Values estimated by a neural network for materials that may not exist (not calculations)

monoclinic double perovskite NbYbSr₂O₆
functional: ML-DFT-HSE06
optical dielectric constant: 3.86

Sr₇MnB₆O₁₈ (R3̄)
functional: ML-DFT-HSE06
optical dielectric constant: 3.21

SrLuInS4 (C2/m)
functional: ML-DFT-r2SCAN
optical dielectric constant: 5.26

AlNdMg₁₂Li₂O₁₆ (P4/mmm)
functional: ML-DFT-r2SCAN
ε_elec from r2SCAN: 3.21

CoNa₃H₆ (Pnma)
functional: ML-DFT-r2SCAN
optical dielectric constant: 3.18

Si₄O₇ (P1)
functional: ML-DFT-HSE06
optical dielectric constant: 2.47

Zn3Sb4O6F6 (I-43m)
functional: ML-DFT-HSE06
optical dielectric constant: 3.32

Ti₂GdTlO₆ (Pmn2₁)
functional: ML-DFT-HSE06
optical dielectric constant: 5.61

NaH₃Ni₅O₃S (P1̄)
functional: ML-DFT-HSE06
optical dielectric constant: 5.05

SiOF₂ (Pca2₁)
functional: ML-r²SCAN and r²SCAN+rVV10
optical dielectric constant: 1.91

Ca₃TiO₈Te (C2/m)
functional: ML-r²SCAN+U and HSE06
optical dielectric constant: 3.47

Be₂RaSi₂O₇ (Pmn2₁)
functional: ML-DFT-HSE06
optical dielectric constant: 2.86

GdLa₃C₆N₁₂ (P3m1)
functional: ML-DFT-r2SCAN
ε_elec from r2SCAN: 3.80

Ce2Sb2O7 (Fd-3m)
functional: ML-DFT-HSE06
optical dielectric constant: 6.54

Rb3YSc2Te6 (C2/m)
functional: ML-DFT-r2SCAN
ε_elec from r2SCAN: 6.37

PaCaTl₂Te₄ (P2/m)
functional: ML-DFT-HSE06
optical dielectric constant: 8.1

Ti₂Zr₂CaBa₃O₁₂ (P2/m)
functional: ML-DFT-r2SCAN
optical dielectric constant: 5.15

Au2SiS3 (P21)
functional: ML-DFT-r2SCAN
optical dielectric constant: 6.18

SnTe₂H₆ (P2₁/c)
functional: ML-DFT-r2SCAN
optical dielectric constant: 5.16

Ti₃FeSrNa₂KGe₄O₁₈ (P1)
functional: ML-HSE06, on the structure from r²SCAN+U
optical dielectric constant: 3.52

barium fluoride (BaF₂) (Fm3̄m)
functional: ML-PBE0
optical dielectric constant: 2.15

Al₂CdTe₄ (Fd3̄m)
functional: ML-DFT-r2SCAN
ε_elec from r2SCAN: 9.3

TiLuO₃ (Pnma)
functional: ML-r²SCAN+U and HSE06
optical dielectric constant: 4.73

BiYO₂S (P3m1)
functional: ML-DFT-r2SCAN
ε_elec from r2SCAN: 6.52

Sr5Ta2O9Cl2 (P63/mmc)
functional: ML-DFT-HSE06
optical dielectric constant: 3.01

InSr₆Na₅H₈S₁₄ (P1̄)
functional: ML-r²SCAN and r²SCAN+rVV10
optical dielectric constant: 3.69

Ag3NbSe4 (P-43m)
functional: ML-r²SCAN and r²SCAN+rVV10
optical dielectric constant: 5.49

Ca₄SiO₂ (I4/mmm)
functional: ML-DFT-HSE06
optical dielectric constant: 8.5

Cu₁₄Ba₂O₉ (Cc)
functional: ML-DFT-r2SCAN
optical dielectric constant: 6.38

BiAcTl₂S₄ (P2/m)
functional: ML-DFT-r2SCAN
ε_elec from r2SCAN: 8.8

SrMgO2 (R-3m)
functional: ML-DFT-r2SCAN
optical dielectric constant: 3.48

silver molybdate (Ag₂MoO₄) (Fddd)
functional: ML-DFT-r2SCAN
optical dielectric constant: 4.48